Crystal, Symmetry, System, Theory, Remark, Result
crystalline TlPdN₂–a-HfSiO₄ interface, -, -, ML-r2SCAN, a learned potential made the glass, work of separation W_sep without relaxation 0.82 J/m^2
"Al₀.₅In₀.₅As/Ga₀.₇₅In₀.₂₅P interface, strained to In₀.₅₆₂₅Al₀.₄₃₇₅P (001)", -, -, ML-HSE06 with spin–orbit coupling, this method failed a lab check, ΔE_v (In₀.₅Al₀.₅As relative to In₀.₂₅Ga₀.₇₅P) 0.19 eV
RaHfN2, P4/nmm, -, ML-HSE06, -, high-frequency dielectric constant ε_∞ 6.20
monolayer PtTe2 on TaC(100), -, -, ML-r2SCAN+rVV10 with HSE06 band edges, this method failed a lab check, Φ_Bn 0.53 eV
Ag₂CuSiTe₄, #121, "neutral Va_Si defect, silicon-rich environment", ML-r2SCAN+rVV10, -, ΔE_f 1.93 eV
amorphous Se56Zn44 oxide, -, -, ML-r2SCAN+rVV10, a learned potential made the glass, per-atom formation energy -1.32 eV atom⁻¹
Ca₂CdAs₂, #36, Va_As defect, ML-DD-RSH-CAM, further charges may be stable, (0/1+) thermodynamic transition level above the valence band edge 1.37 eV
SrCaPo₂, #166, -, ML-r2SCAN+rVV10, -, hole mass 0.51 m₀
SrN₆ (001)/rhombohedral GeTe (112̄0), -, -, ML-r2SCAN+rVV10 with HSE06 band edges, -, ΔE_v (SrN₆ relative to GeTe) -2.95 eV
Dy₃In₂I₃Cl₈, #63, -, ML-r2SCAN, -, ΔE_f -2.00 eV atom⁻¹
TaB₂ (0001) contact to SrSi₆N₈ (010), -, -, ML-r2SCAN+rVV10 with HSE06 band edges, this method failed a lab check, Φ_Bn 2.09 eV
Sb₂TeS₂, #12, "(001)-oriented surface, from the bulk band edges", ML-r2SCAN+rVV10, -, ionization potential (IP) 5.23 eV
Fe₂Pt₅, #15, (001)-oriented surface, ML-r2SCAN, -, work function 5.14 eV
Ti5CSb3, P63/mcm, -, ML-r2SCAN, -, bulk elastic modulus 124 GPa
"In₀.₆₈₇₅Al₀.₂₅Ga₀.₀₆₂₅As/Ga₀.₅In₀.₅P interface, strained to GaAs (001)", -, -, ML-HSE06 with spin–orbit coupling, this method failed a lab check, ΔE_v (In₀.₆₈₇₅Al₀.₂₅Ga₀.₀₆₂₅As relative to In₀.₅Ga₀.₅P) 0.58 eV
Cs₉BaCdMo₃Se₁₁, #2, "Al_Ba defect, under the most favorable growth conditions for the defect", ML-r2SCAN with HSE06 band edges, further charges may be stable, defect formation enthalpy with the Fermi energy at midgap 1.27 eV
Y₄MgTaCuS₄, #44, -, ML-r2SCAN, -, estimated electronic band gap 0.00 eV
PuO₂, #2, -, ML-GW (G0W0@r2SCAN), -, estimated electronic band gap 1.84 eV
Ra2Ba2O(O2)3, P63mc, -, ML-HSEsol, -, high-frequency dielectric constant ε_∞ 3.34
amorphous La₀.₅₈Al₀.₃₃Zr₀.₀₉O₁.₅₅, -, -, ML-r2SCAN with HSE06's shift, a learned potential made the glass; this method failed a lab check, estimated Tauc gap 5.39 eV
Pd (110) contact to SrTiO₃ (100), -, -, ML-r2SCAN+rVV10 with HSE06 band edges, this method failed a lab check, Φ_Bn 0.69 eV
Rh (001)/MoO₂ (010) interface, -, -, ML-r2SCAN+rVV10, this method failed a lab check, interface separation energy 2.23 J/m^2
K3GdI3Br3, P1, -, ML-r2SCAN+rVV10, -, shear modulus 5.6 GPa
NaP₂VBr₆, #146, -, ML-r2SCAN+U, -, electron effective mass 9.3 m₀